NiMn2(P2O7)2 (space group P1) by ML-r2SCAN+U -> hole density-of-states effective mass 5.8 m0
Ag<sub>2</sub>CdTiTeSe<sub>3</sub> (space group Cm) by ML-r2SCAN+rVV10 -> hole density-of-states effective mass 1.40 m0
AgAlSn2O6 (space group C2/c) by ML-r2SCAN meta-GGA -> hole density-of-states effective mass 11.4 m0
O12H14Y4 (space group P-1) by ML-r2SCAN+rVV10 -> hole density-of-states effective mass 5.3 m0